Machine-learning estimates, not calculations

- monoclinic hafnium oxide [P21/c], vanadium in an interstitial position paired with C substituting for O: estimated HSE06 hybrid DFT binding energy (positive if they attract) (C_O(+6) + vanadium_i(+2) → C_O–vanadium_i(+8)) -1.97 eV
- zinc-blende InP [F-43m], single Cu atom replacing In immediately neighbouring the Re-on-In substitution: estimated HSE06 binding energy evaluated at mid-gap 1.06 eV
- silicon, one C atom in place of a host Si atom and one Y atom in place of a host Si atom side by side: surrogate HSE06 stabilization energy of the pair in C_Si(0) + Y_Si(-1) → C_Si–Y_Si(-1) 1.08 eV
- wurtzite GaN [P63mc], Ti_Ga substitutional defect with Mn occupying one Ga site as its nearest neighbour: ML-HSE06 neutral binding energy 1.92 eV
- fluorite CeO2, Ca on Ce's site next to Sc on Ce's site: surrogate HSE06 binding energy of the complex formed via Ca_Ce(0) + Sc_Ce(0) → Ca_Ce–Sc_Ce(0) 0.99 eV
- bixbyite Sc2O3, Cl_O substitution beside Cd substituting for Sc: ML-estimated HSE06 binding energy in the neutral charge state 5.13 eV
- rutile GeO2 [P42/mnm], N_O-P_Ge complex: estimated HSE06 binding energy (positive if they attract) (N_O(+3) + P_Ge(+1) → N_O–P_Ge(+4)) -0.2 eV
- diamond (C), single Ni interstitial directly beside the Al-on-C substitution: estimated HSE06 complex binding energy for total charge 0 1.91 eV
- beta-Ga2O3, W_Ga-Fe_i complex: ML-estimated HSE06 binding energy of the complex formed via W_Ga(0) + Fe_i(+1) → W_Ga–Fe_i(+1) 0.24 eV
- m-ZrO2, nearest-neighbor pair of a C atom occupying a Zr site and C in place of one O atom: ML-HSE06 binding energy for E_F pinned at the conduction band's bottom 0.39 eV
- β-SiC, Te on Si's site next to a vacancy of C: ML-HSE06 binding energy (positive if they attract) (Te_Si(+2) + v_C(0) → Te_Si–v_C(+2)) 2.05 eV
- beta-Si3N4 [P63/m], first-neighbour pair formed by substitutional C on the N site and substitutional C on the N site: ML-HSE06 reaction energy gain for C_N(+1) + C_N(+1) → C_N–C_N(+2) 0.44 eV
- 2H-WS2, interstitial Cr next to interstitial Cr: surrogate HSE06 binding energy for Cr_i(+1) + Cr_i(+1) → Cr_i–Cr_i(+2) 0.35 eV
- wurtzite AlN [P63mc], H interstitial beside an As_N substitution: surrogate HSE06 association energy for As_N(0) + H_i(+1) → As_N–H_i(+1) 0.55 eV
- germanium, As_Ge-Mg_Ge complex: ML-estimated HSE06 E_B (neutral) 1.77 eV
- crystalline InGaZnO4, with Ga and Zn ordered in rows, Ca on Ga's site next to Mg on In's site: ML-estimated HSE06 binding energy of the complex formed via Ca_Ga(-1) + Mg_In(-1) → Ca_Ga–Mg_In(-2) -0.32 eV
- HfZrO4 [Pc], Ag on Zr's site next to a vacancy of Hf, an ordered alloy: ML-HSE06 reaction energy gain for Ag_Zr(-3) + v_Hf(-4) → Ag_Zr–v_Hf(-7) -1.17 eV
- molybdenite (MoS2) [P63/mmc], Zn in place of one Mo atom next to a F_i interstitial: estimated HSE06 charge-neutral pair binding energy 0.6 eV
- zinc-blende SiGe, single P atom replacing Ge directly beside one Zn atom in place of a host Ge atom, an ordered alloy: surrogate HSE06 pair binding energy for a Fermi level at the valence band's top 0.65 eV
- Cu2O [Pn-3m], Y on Cu's site next to interstitial F: estimated HSE06 charge-neutral pair binding energy 1.99 eV
- bixbyite In2O3, In at a site normally held by O directly beside Mo substituting for In: ML-estimated HSE06 binding energy with the Fermi level at the host's own trapped hole's level -3.27 eV
- B4 ZnO, Cl_O-Cu_i complex: ML-estimated HSE06 binding energy with the Fermi level at the conduction band's bottom -0.44 eV
- B3 AlAs, C interstitial as a nearest neighbour of the Zr-on-Al substitution: ML-predicted HSE06 binding energy (positive if they attract) (between neutral defects) 1.41 eV
- α-quartz SiO2 [P3221], complex of substitutional Cu on the Si sublattice and Re substituting for Si: ML-estimated HSE06 binding energy (positive if they attract) (Fermi level at the conduction band's bottom) -0.7 eV
- rutile SnO2, interstitial C atom and the Nb-on-Sn substitution side by side: surrogate HSE06 defect-pair binding energy for Nb_Sn(+1) + C_i(0) + e⁻ → Nb_Sn–C_i(0) 0.72 eV
- cubic BN, As substituting for B next to Mg substituting for B: ML-HSE06 binding energy (positive if they attract) (As_B(+2) + Mg_B(-1) → As_B–Mg_B(+1)) 1.55 eV
- alpha-Al2O3 [R-3c], Fe on Al's site next to La on Al's site: surrogate HSE06 pair binding energy for a Fermi level at the valence band's top -0.5 eV